monoclinic LaBiS₃ (P2₁/c), (103̄) surface / ML-r²SCAN / ionisation energy: 5.40 eV
rhombohedral AlAsCSe₂O₉ (R3̄), (0001) surface / ML-r2SCAN+rVV10 / ionisation energy: 6.56 eV
Na3GeTe3 (C2/c), (11-1) surface / ML-r²SCAN / ionisation energy: 4.43 eV
Nd2Se3 (Pnma), (101) surface / ML-r2SCAN+rVV10 (remark: 4f levels left out) / ionisation energy: 5.50 eV
trigonal YTiSbO₆ (P312), (21̄1̄2) surface / ML-r2SCAN+rVV10 / ionisation energy: 7.14 eV
AuAl31O48 (R3), (01-12) surface / ML-r²SCAN / ionisation energy: 6.61 eV
triclinic K₈Li₈YBi₇Cl₄₀ (P1̄), (111) surface / ML-r²SCAN / ionisation energy: 6.94 eV
rhombohedral Cu₃ScSe₃ (R3̄), (0001) surface / ML-r²SCAN / ionisation energy: 5.13 eV
orthorhombic YHf₂ZrN₅ (Cmcm), (010) surface / ML-r²SCAN / ionisation energy: 4.74 eV
monoclinic Na₂Tc₄O₉ (C2/c), (112) surface / ML-r²SCAN / ionisation energy: 4.59 eV
Au2GeTeO2 (Cmc21), (100) surface / ML-r2SCAN+rVV10 / ionisation energy: 5.52 eV
KSmSiS4 (P212121), (001) surface / ML-r2SCAN+rVV10 (remark: 4f levels left out) / ionisation energy: 4.54 eV
hexagonal ordered La₂YI₄.₅Cl₄.₅ (P6̄), (101̄0) surface / ML-r²SCAN / ionisation energy: 6.86 eV
tetragonal ordered Ba₀.₂Ca₀.₈S (I4/mmm), (112) surface / ML-r²SCAN / ionisation energy: 4.71 eV
rhombohedral SrHfN₂ (R3̄m), (101̄4) surface / ML-LDA / ionisation energy: 2.93 eV
monoclinic Ca₂SiS₄ (calcium thiosilicate) (P2₁), (101) surface / ML-r²SCAN / ionisation energy: 5.72 eV
monoclinic Co₂V₂O₇ (cobalt pyrovanadate) (P2₁/c), (001) surface / ML-r²SCAN / ionisation energy: 6.58 eV
tetragonal Cs₂MgBr₄ (I4/mmm), (101) surface / ML-r²SCAN / ionisation energy: 6.15 eV
triclinic Mg₂₃SnN₁₆ (P1), (11̄0) surface / ML-r2SCAN+rVV10 / ionisation energy: 3.39 eV
monoclinic Li₂MgGeSe₄ (Pc), (010) surface / ML-r2SCAN+rVV10 / ionisation energy: 6.16 eV
orthorhombic BaLaCuTe₃ (Pnma), (101) surface / ML-r2SCAN+rVV10 / ionisation energy: 4.90 eV
RaZrS3 (P63/mmc), (0001) surface / ML-r2SCAN+rVV10 / ionisation energy: 4.95 eV
AlPO4 (Imma), (101) surface / ML-r²SCAN / ionisation energy: 7.51 eV
monoclinic ordered Mg₀.₈Hg₀.₂Te (C2/m), (113) surface / ML-r2SCAN+rVV10 / ionisation energy: 5.24 eV
monoclinic Bi₃FeO₇ (P2₁), (102̄) surface / ML-r2SCAN+U / ionisation energy: 5.35 eV
Si3AsP2 (C2/m), (11-2) surface / ML-r2SCAN+D4 / ionisation energy: 5.54 eV
monoclinic TlZnAsO₄ (P2₁), (001) surface / ML-r2SCAN+rVV10 / ionisation energy: 6.34 eV
ZnSnHg7Bi4P4Se7 (R-3c), (0001) surface / ML-r²SCAN / ionisation energy: 5.12 eV
orthorhombic MgBr₂ (magnesium bromide) (Ibam), (010) surface / ML-r2SCAN+rVV10 / ionisation energy: 7.60 eV
monoclinic Mg₂ZnO₃ (C2/c), (010) surface / ML-r2SCAN+rVV10 / ionisation energy: 5.14 eV
trigonal SnBiTe₂I (P321), (101̄0) surface / ML-r2SCAN+rVV10 / ionisation energy: 5.17 eV
rhombohedral MnGa₂S₄ (manganese thiogallate) (R3̄), (101̄0) surface / ML-r2SCAN+U / ionisation energy: 6.18 eV